# Output of a DFT surrogate (not simulated directly)

ML-r2SCAN with HSE06 band edges run on HgBeS2 (Pna21), Hg on S's site, in the growth that favours it most (remark: further charges may be stable) finished: formation energy with Fermi level at valence band top (charge -1) = 5.54 eV
ML-r2SCAN+rVV10 with HSE06 band edges run on monoclinic ZrI₂ (P2₁/m), bismuth-for-iodine substitution (Bi_I), at the chemical potential limit most favorable to the defect (remark: further charges may be stable) finished: formation energy with Fermi level at valence band top (charge -1) = 1.12 eV
ML-r2SCAN+rVV10 with HSE06 band edges run on MgTe2 (Pa-3), F on Te's site, in the growth that favours it most (remark: further charges may be stable) finished: formation energy with Fermi level at valence band top (charge -1) = 2.62 eV
ML-r2SCAN with HSE06 band edges run on orthorhombic CaSiO₃ (Pbca), calcium-on-silicon antisite (Ca_Si), at the chemical potential limit most favorable to the defect (remark: further charges may be stable) finished: formation energy with Fermi level at valence band top (charge -1) = 6.82 eV
ML-r2SCAN+rVV10 with HSE06 band edges run on orthorhombic KYHfS₄ (Cmcm), nitrogen-for-sulfur substitution (N_S), at the chemical potential limit most favorable to the defect (remark: further charges may be stable) finished: formation energy with Fermi level at valence band top (charge -1) = 2.66 eV
ML-r2SCAN with HSE06 band edges run on monoclinic InAl₂P₃ (Cc), silicon-for-indium substitution (Si_In), at the chemical potential limit most favorable to the defect (remark: further charges may be stable) finished: formation energy with Fermi level at valence band top (charge -1) = 3.74 eV
ML-r2SCAN with HSE06 band edges run on orthorhombic RbNdW₂O₈ (Pbcn), neodymium-on-tungsten antisite (Nd_W), at the chemical potential limit most favorable to the defect (remark: further charges may be stable) finished: formation energy with Fermi level at valence band top (charge -1) = 6.67 eV
ML-r2SCAN with HSE06 band edges run on hexagonal Ba₃(BO₃)P (P6₃/mmc), carbon-for-phosphorus substitution (C_P), at the chemical potential limit most favorable to the defect (remark: further charges may be stable) finished: formation energy with Fermi level at valence band top (charge -1) = 4.55 eV
ML-r2SCAN with HSE06 band edges run on triclinic Ca₂ZrTiSi₂O₁₀ (P1̄), neodymium-for-zirconium substitution (Nd_Zr), at the chemical potential limit most favorable to the defect (remark: further charges may be stable) finished: formation energy with Fermi level at valence band top (charge -1) = 3.78 eV
ML-r2SCAN+rVV10 with HSE06 band edges run on Na3Sb (Fm-3m), S on Sb's site, in the growth that favours it most (remark: further charges may be stable) finished: formation energy with Fermi level at valence band top (charge -1) = 2.92 eV
ML-r2SCAN with HSE06 band edges run on tetragonal Pb₂GeMnO₆ (P4mm), lead-on-germanium antisite (Pb_Ge), at the chemical potential limit most favorable to the defect (remark: further charges may be stable) finished: formation energy with Fermi level at valence band top (charge -1) = 3.48 eV
ML-r2SCAN with HSE06 band edges run on Aurivillius-phase Bi₂W₂O₉ (Pbcn), barium-for-oxygen substitution (Ba_O), at the chemical potential limit most favorable to the defect (remark: further charges may be stable) finished: formation energy with Fermi level at valence band top (charge -1) = 8.17 eV